These notes report only estimates from a machine-learned model of what the named methods would give, not calculations or measurements. Some random noise has been added.

The table lists the surrogate r2SCAN+rVV10 work of separation (relaxed separated slabs minus the joined interface, per unit area, with the impurity on its preferred side) for Al2O3(100) (β-gallia type) covered first with sulfur at a dose of 1.0e15 cm^-2 and then with Ni(111) (remark: this method failed a lab check: a work of adhesion's change between two substrates) as 0.6 J m-2.
The relaxed work of separation (cost per unit area of detaching the film, with the impurity on the more favourable face) obtained with surrogate r2SCAN+rVV10 for the interface between Sn(100) and Ga-terminated 211 MAX-structured Ti2GaC(0001) containing oxygen at a dose of 8.2e14 cm^-2 (remark: this method has passed no lab check, and failed one on pairs that react) is 0.52 J m-2.
We report the surrogate r2SCAN+rVV10 film-substrate work of separation (including relaxation, with the impurity remaining on the surface where it is more stable) for Rh(001) bonded to HfO2(001) (tetragonal zirconia type) with 7.9 atoms/nm² of magnesium in between (remark: this method failed a lab check: a work of adhesion's change between two substrates) as about 2.07 J m-2.
The surrogate r²SCAN prediction for the relaxed work of adhesion of Pd(111) bonded to tugarinovite-structured MoO2(100) with sulfur at 9.7 atoms per nm² in between (remark: not checked against measurements) is 0.6 J m-2.
Note that the surrogate r2SCAN+rVV10 separation energy per unit area (after relaxation, impurity kept on the side that minimizes the energy) for Ag(001) bonded to rock salt-structured TiN(001) with chlorine at 1 monolayer coverage in between (remark: this method has passed no lab check, and failed one on pairs that react) is 1.6 J m-2.
Checked the surrogate r2SCAN+rVV10 relaxed separation work for the TiN(001)/rhenium diboride-structured ReB2(11-20) boundary decorated with magnesium at a coverage of 0.46 ML (remark: this method has passed no lab check, and failed one on pairs that react) and got 1.8 J m-2.
